These calculated values have been blurred a little, so none is exact

HfZrO4 (Pc), Mg on the Hf site paired with N at an O site, an ordered alloy | approximate HSE06 (remark: the host may rearrange around Mg_Hf–N_O(0)) | transition level for +2/0 relative to the VBM 2.28 eV
θ-Al2O3 (C2/m), first-neighbour pair formed by a single N atom replacing O and Ga substituting for Al | approximate HSE06 | ε(+1/0) above the valence band maximum 0.89 eV
4H-SiC (P63mc), B occupying one Si site paired with a single H interstitial at nearest-neighbour distance | approximate HSE06 (remark: at or just beyond a band edge in HSE06) | (-1/-2) level measured from the valence band maximum 3.35 eV
rutile SnO2, vacancy of O next to a vacancy of Sn | approximate HSE06 (remark: the host may rearrange around v_O–v_Sn(+1); v_O–v_Sn can rearrange into a lower defect) | (+1/-1) level measured from the valence band maximum 1.74 eV
β-Si3N4, Si_N substitution next to Ti replacing a Si atom | approximate HSE06 (remark: some electrons of Si_N–Ti_Si(-3) may be the host's own; some electrons of Si_N–Ti_Si(-4) may be the host's own; Si_N–Ti_Si(-4) may not be converged) | transition level above valence band (-3/-4) 5.29 eV
polar orthorhombic HfO2, Hf vacancy | approximate HSE06 (remark: v_Hf(0) can rearrange into a lower defect; the host may rearrange around v_Hf(0); the host may rearrange around v_Hf(-1); v_Hf can rearrange into a lower defect) | transition level above valence band (0/-1) 1.63 eV
β-Ga2O3, Li_Ga substitutional defect in the first coordination shell of a vacancy left by a missing O atom | approximate HSE06 | 0/-2 level, VBM-referenced 3.74 eV
hexagonal La2O3, Hf on La's site next to N on O's site | approximate HSE06 (remark: a level of Hf_La–N_O(-1) may be missing) | ε(0/-1) above the valence band maximum 4.82 eV
rhombohedral LaAlO3 (R-3c), vacancy of Al next to interstitial H | approximate HSE06 (remark: at or just beyond a band edge in HSE06) | ε(-2/-4) referenced to the valence band edge 5.49 eV
Si-I, Se on Si's site next to interstitial F | approximate HSE06 | ε(+1/0) referenced to the valence band edge 1.05 eV
cubic BN, V_N vacancy | approximate HSE06 (remark: v_N can rearrange into a lower defect) | ε(+3/+2) − E_V 1.02 eV
ZB GaAs, O atom occupying an As site | approximate HSE06 (remark: the host may rearrange around O_As(-1)) | energy of the +1/-1 transition above the valence band top 0.46 eV